To the reader: each result here is what a machine-learned model estimates the named functional would give, not a calculation or measurement. Some random noise has been added.

Applied to Au(111)/rock salt-structured BaO(001) with 4.7e14 C atoms per square centimetre between film and substrate (remark: this method failed a lab check: a work of adhesion's change between two substrates), ML-estimated r2SCAN+rVV10 gives the relaxed interfacial work of separation as 0.74 J/m².
In the case of rhombohedral perovskite-structured LaAlO3(10-14) covered first with N impurities at 1.1e15 cm⁻² and then with RuAl(110) (remark: not checked against measurements), the relaxed separation work from ML-estimated r2SCAN is 1.1 J/m².
What does ML-estimated r2SCAN give for the relaxed separation work (lower of the values for leaving the impurity on the film or on the substrate) of the Os(0001)/monoclinic tungsten trioxide-structured WO3(001) boundary decorated with 2.8 atoms/nm² of C (remark: not checked against measurements)? 0.5 J/m².
For reference, the ML-estimated r2SCAN+rVV10 relaxed work of separation (cost per unit area of detaching the film, with the impurity on the more favourable face) for Zn(0001)/Ti-ended 211 MAX-structured Ti2AlC(0001) with 8.9e14 Mn atoms per square centimetre between film and substrate (remark: this method has passed no lab check, and failed one on pairs that react) is about 3.95 J/m².
In the ML-estimated r2SCAN description of an overlayer of CuZn(110) on rock salt-structured ZrN(001) with 4.2e14 B atoms per square centimetre at the buried interface (remark: not checked against measurements), the work of separation after relaxation is 2.50 J/m².
Applied to Be(0001) in contact with aluminium diboride-structured YB2(10-11) across an interface containing 3.8 atoms of S per square nanometre (remark: not checked against measurements), ML-estimated r2SCAN gives the interfacial work of separation (both surfaces relaxed, impurity retained by the one that binds it more strongly) as about 0.1 J/m².
Using ML-estimated r2SCAN+rVV10, we find that the relaxed work of adhesion for an interface holding 4.9 atoms of B per square nanometre between Mo(110) and SrO-ended cubic perovskite-structured SrTiO3(001) (remark: this method failed a lab check: a work of adhesion's change between two substrates) is about 2.0 J/m².
